Calculated results with some random noise added

Crystal; System; Method; (-3/-4) level measured from the valence band maximum [eV]
monoclinic HfO2; nearest-neighbor pair of a Sr_Hf substitution and C substituting for O; approximate HSE06; 3.96